Predictions of a model fitted to DFT for known or invented materials (not calculations)

GeNb2O5(010) (space group P1); ML-DFT-r2SCAN; E_surf: 0.7 J/m^2
Fr2IBrCl12 (space group C2/c); ML-r2SCAN+rVV10; effective mass (holes): 6 m_e
amorphous Mg42Si28B21Al9 oxide; ML-r2SCAN with HSE06's shift (remark: a learned potential made the glass; this method failed a lab check); predicted Tauc bandgap Eg: 6.1 eV
Nb2InSi (space group P1); ML-DFT-r2SCAN; bulk modulus B0: 147 GPa
AlZn3Hf3F21 (space group Cmmm); ML-PBE0; static dielectric constant ε0: 7
CrTi4Te8 (space group C2/m); ML-r2SCAN+rVV10; predicted band gap: 0.0 eV
junction between YAl0.25In0.75O3 and PbHfO3 (substrate: Sr0.5Ca0.5ZrO3(001)); an ML model of a dielectric-dependent hybrid + SOC (remark: this method failed a lab check); hole barrier from the first layer into the second layer: -0.7 eV
ReBeSi2N4Cl2 (space group Pc); ML-DFT-HSE06; enthalpy of formation: -1.1 eV per atom
AmIrO4 (space group P21/c), (001) surface; ML-DFT-r2SCAN; work function: 5.5 eV
tetragonal Ba2ZnN2(101)/cubic Si(111) heterostructure; ML-r2SCAN+rVV10 with HSE06 band edges; hole barrier from the film into the substrate: 0.1 eV
Mg3Ge3V2O12 (space group C2/m), selenium replacing vanadium (Se_V); ML-DFT-HSE06 (remark: further charges may be stable); charge-state transition level (0/+1) referenced to the VBM: 2.1 eV
amorphous Co0.62B0.27P0.11; ML-DFT-r2SCAN (remark: a learned potential made the glass; the modulus is about 15% above a fully relaxed glass's); Young's modulus E: 199 GPa